ML-HSE06 hybrid DFT gives ZnSc2Ga2O7 (zinc scandium gallium oxide) (space group No. 4) a predicted E_gap of 4.68 eV.
an ML model of the study of a defect (r²SCAN, against HSE06's band edges) predicts that an oxygen interstitial defect in Si2BAs (space group No. 122) (remark: further charges may be stable) has an E_form (mid-gap Fermi level, growth conditions favoring the defect) of 2.73 eV.
ML-r2SCAN meta-GGA predicts that amorphous SiO2/HfO2 with a mixed-oxide dipole layer (75% Ba, 25% Ga) (remark: a learned potential made the glass; this method failed a lab check; the HfO2 is largely crystalline) has a Vth shift of -1.064 V.
ML-r2SCAN meta-GGA gives a (100)-oriented surface of FePS (space group No. 14) (from the bulk band edges) an ionization potential of 5.60 eV.